* amorphous Sb47As21Se32: ML-r2SCAN+rVV10 (remark: a learned potential made the glass) energy of formation -0.02 eV atom⁻¹
* amorphous 33.1Al2O3–53.5ZrO2–7.7In2O3–5.6WO3 (mol%): ML-r2SCAN+rVV10 (remark: a learned potential made the glass) energy of formation -3.20 eV atom⁻¹
* amorphous Ag36S64: ML-r2SCAN+rVV10 (remark: a learned potential made the glass) energy of formation 0.04 eV atom⁻¹
* amorphous In23S31Sb17Se29: ML-r2SCAN+rVV10 (remark: a learned potential made the glass) energy of formation -0.42 eV atom⁻¹
* amorphous Hf0.58Ba0.42O1.58: ML-r2SCAN+rVV10 (remark: a learned potential made the glass) energy of formation -3.55 eV atom⁻¹
* amorphous Ge53Si23Se24: ML-r2SCAN+rVV10 (remark: a learned potential made the glass) energy of formation 0.02 eV atom⁻¹
* amorphous W0.5N0.5: ML-r2SCAN (remark: a learned potential made the glass) energy of formation -0.17 eV atom⁻¹
* amorphous S17Si47Te36: ML-r2SCAN+rVV10 (remark: a learned potential made the glass) energy of formation -0.08 eV atom⁻¹
* amorphous Ba68S25Se7: ML-r2SCAN+rVV10 (remark: a learned potential made the glass) energy of formation -1.26 eV atom⁻¹
* amorphous B37Si30Y26Zn7 oxide: ML-r2SCAN+rVV10 (remark: a learned potential made the glass) energy of formation -2.99 eV atom⁻¹
* amorphous Si12Ge12Sb76: ML-r2SCAN+rVV10 (remark: a learned potential made the glass) energy of formation 0.15 eV atom⁻¹
* amorphous As42Ca26Se32: ML-r2SCAN+rVV10 (remark: a learned potential made the glass) energy of formation -0.75 eV atom⁻¹
* amorphous B62Zr38: ML-r2SCAN (remark: a learned potential made the glass) energy of formation -0.51 eV atom⁻¹
* amorphous Y0.73Zr0.23Si0.04OxNy (N/(N+O) = 0.5): ML-r2SCAN+rVV10 (remark: a learned potential made the glass) energy of formation -2.67 eV atom⁻¹
* amorphous K70Zr30 oxide: ML-r2SCAN+rVV10 (remark: a learned potential made the glass) energy of formation -2.59 eV atom⁻¹
* amorphous Fe49Co28Zr17B6: ML-r2SCAN (remark: a learned potential made the glass) energy of formation 0.00 eV atom⁻¹
* amorphous Zr42Al30Si28 oxide: ML-r2SCAN+rVV10 (remark: a learned potential made the glass) energy of formation -3.31 eV atom⁻¹
* amorphous Zr0.75B0.25: ML-r2SCAN (remark: a learned potential made the glass) energy of formation -0.15 eV atom⁻¹
* amorphous Si0.51Al0.27Ta0.13Mg0.09O1.84: ML-r2SCAN+rVV10 (remark: a learned potential made the glass) energy of formation -3.01 eV atom⁻¹
* amorphous Ta0.47Ti0.28Si0.2La0.05O2.21: ML-r2SCAN+rVV10 (remark: a learned potential made the glass) energy of formation -3.12 eV atom⁻¹
* amorphous Hf65La20Y15 oxide: ML-r2SCAN+rVV10 (remark: a learned potential made the glass) energy of formation -3.77 eV atom⁻¹
* amorphous As25Ge26S49: ML-r2SCAN+rVV10 (remark: a learned potential made the glass) energy of formation -0.15 eV atom⁻¹
* amorphous B13H47N16Zr24 (2.153 g/cm3): ML-r2SCAN+rVV10 (remark: a learned potential made the glass) energy of formation -0.76 eV atom⁻¹
* amorphous Mo19Si81 (2.362 g/cm3): ML-r2SCAN+rVV10 (remark: a learned potential made the glass) energy of formation 0.18 eV atom⁻¹